Estimates, from a fitted model

ML-estimated Debye temperature θ_D [kelvin]:
BaSi<sub>3</sub> = 337
NdSe<sub>3</sub> = 209
PbS1.49Se0.51 = 192
Zn2Si = 413
Hg2Mo2O7 = 237
In3Cu3Si2Hg3Te13 = 169
Co<sub>0.6</sub>Pd<sub>0.4</sub> = 375
Cu<sub>2</sub>V<sub>3</sub>As<sub>2</sub>O<sub>2</sub> = 305
Ga<sub>6</sub>ZnSb<sub>15</sub> = 233
La3Ni2N3C2 = 329
DyAsAl = 297
TmRhAl<sub>3</sub> = 367
NbSiP = 590
YAlTe3 = 178
Rh<sub>15</sub>Ge<sub>2</sub>Se<sub>0.6</sub>S<sub>14.4</sub> = 346
CeSiNi<sub>2</sub>Sb = 299
Ba<sub>0.92</sub>Sr<sub>0.08</sub>Pb<sub>3</sub> = 130
Co<sub>4</sub>La<sub>3</sub>Ge<sub>13</sub> = 342
GaAsPd2F2 = 259
Sb<sub>2</sub>Fe<sub>3</sub> = 275
GaYGe = 325
BaNb0.15Re0.85H9 = 272
La<sub>2</sub>Ca<sub>6</sub>Ge<sub>3</sub> = 257
NiBi<sub>2</sub> = 158
ordered VGe<sub>0.5</sub>Si<sub>0.5</sub> = 520
Ru<sub>2</sub>KAs<sub>2</sub> = 226
TaSiPd = 342
YbPd<sub>1.4</sub>Al<sub>0.6</sub>Pb = 175
Pm-3n BiFe3 = 253
Ho<sub>0.95</sub>Er<sub>0.05</sub>B<sub>4</sub> = 712
Zn<sub>23</sub>Ca<sub>6</sub> (No. 225) = 315
I4/mmm Eu2Cr6As5 = 274